Al2Sn(BO3)2F2 (I41/amd), carbon substitutional on oxygen (C_O) | ML-DD-RSH-CAM (remark: further charges may be stable) | transition level above valence band (0/-1): 3.60 eV
amorphous Si0.88Ti0.12O1.634N0.244 | ML-r²SCAN (remark: a learned potential made the glass) | estimated gap with tail states: 2.45 eV